AuCs₃S₂ (R3̄c), calculated at 300 K
functional: ML-r²SCAN+rVV10
lattice thermal conductivity without isotope scattering: 0.74 W/(m·K)

Y4SeS3 (Pm-3m)
functional: ML-r²SCAN+rVV10
bare plasma frequency ω_pl: 6.60 eV

non-crystalline As₉₂S₄Te₄
functional: ML-r²SCAN+rVV10
remark: a learned potential made the glass
gravimetric density: 4.75 g/cm3

TaNaSi₂O₇ (Pc), (010) surface, from the bulk band edges
functional: ML-HSE06
ionisation energy: 8.89 eV